Machine-learning estimates, not calculations

With ML-predicted r2SCAN+rVV10, we obtain for the FeSe2(010)/MgCO3(10-14) interface a work of separation of 0.47 J/m². With ML-predicted r2SCAN+rVV10, we obtain for the Ti2O(0001)/Li3P(10-10) interface (remark: this method failed a lab check: work of separation) a work of separation of 1.71 J/m². Calculations on the Pt6Si5(001)/NaCl(110) interface with ML-predicted r2SCAN+rVV10 (remark: this method failed a lab check: work of separation) yield a work of separation of 0.53 J/m². With ML-predicted r2SCAN+rVV10, we obtain for P4/nmm ThOTe(001) on F-43m ThNiSn(100) a work of separation of 0.94 J/m². Calculations on the SnO2(110)/BaH2(001) interface with ML-predicted r2SCAN+rVV10 yield a work of separation of 1.53 J/m². With ML-predicted r2SCAN+rVV10, we obtain for the CoPt(100)/hexagonal CdS(11-20) interface (remark: this method failed a lab check: work of separation) a work of separation of 1.5 J/m². With ML-predicted r2SCAN+rVV10, we obtain for Pm-3m TiRe(100) on Fm-3m HoN(100) (remark: this method failed a lab check: work of separation) a work of separation of 3.12 J/m². Calculations on Immm LiC(112) on Fm-3m Cs2PtCl6(110) with ML-predicted r2SCAN+rVV10 yield a work of separation of 0.26 J/m². Calculations on the SrPd2(110)/MgCu2(110) interface with ML-predicted r2SCAN+rVV10 yield a work of separation of 2.97 J/m². With ML-predicted r2SCAN+rVV10, we obtain for the Ni3Si(110)/rhombohedral Al2O3(01-12) interface (remark: this method failed a lab check: work of separation) a work of separation of 1.72 J/m². Calculations on C2/m Pt3Si(10-1) on Cmcm CaAg(001) with ML-predicted r2SCAN+rVV10 yield a work of separation of 2.66 J/m². Calculations on the Ti3Se4(11-20)/Ge2Sb2Te5(0001) interface with ML-predicted r2SCAN+rVV10 (remark: this method failed a lab check: work of separation) yield a work of separation of 0.19 J/m². With ML-predicted r2SCAN+rVV10, we obtain for the P(010)/cubic ZnS(110) interface a work of separation of 0.24 J/m². With ML-predicted r2SCAN+rVV10, we obtain for the Co2MnGa(110)/YScO3(001) interface (remark: this method failed a lab check: work of separation) a work of separation of 2.09 J/m². Calculations on the MgAu(111)/Zr2Ni(110) interface with ML-predicted r2SCAN+rVV10 yield a work of separation of 2.95 J/m². Calculations on the ScGe(111)/In(101) interface with ML-predicted r2SCAN+rVV10 yield a work of separation of 1.24 J/m². Calculations on the NiGe(011)/LaSeF(10-10) interface with ML-predicted r2SCAN+rVV10 (remark: this method failed a lab check: work of separation) yield a work of separation of 0.4 J/m². Calculations on the WN(10-10)/Co2FeAl(111) interface with ML-predicted r2SCAN+rVV10 yield a work of separation of 3.3 J/m². Calculations on the Tc(0001)/Ta(110) interface with ML-predicted r2SCAN+rVV10 yield a work of separation of 5.29 J/m². With ML-predicted r2SCAN+rVV10, we obtain for Ti(0001) on Ti5Si3(10−10) (Mn5Si3 structure) (remark: this method has passed no lab check, and failed one on pairs that react) a work of separation of 4.32 J/m². Calculations on Pt3Sn(111)/B-terminated MgB2(0001) with ML-predicted r2SCAN+rVV10 (remark: this method has passed no lab check, and failed one on pairs that react) yield a work of separation of 3.42 J/m². Calculations on Fm-3m ThN(100) on Fm-3m PaN(100) with ML-predicted r2SCAN+rVV10 yield a work of separation of 3 J/m². Calculations on the Zr2InN(0001)/Sm(0001) interface with ML-predicted r2SCAN+rVV10 yield a work of separation of 2.84 J/m². With ML-predicted r2SCAN+rVV10, we obtain for the WSi2(110)/NaInS2(10-14) interface (remark: this method failed a lab check: work of separation) a work of separation of 0.99 J/m².